amorphous SiO2/HfO2 with a mixed-oxide dipole layer (50% Sc, 50% W) by ML-r²SCAN (remark: a learned potential made the glass; this method failed a lab check; the HfO2 is largely crystalline) => threshold shift -0.140 V
Ba3 Ir1 Y10 in P63/mmc, no. 194, (0001) facet by ML-r²SCAN => work function 2.69 eV
cubic KMnCl3 by ML-r2SCAN+rVV10 => bulk modulus 38.2 GPa
ordered Zn0.25Mg0.75O in I-42m, no. 121 by ML-r²SCAN => mean lattice thermal conductivity with one isotope of each element at 300 K by the Boltzmann equation in r2SCAN 38 W/(m K)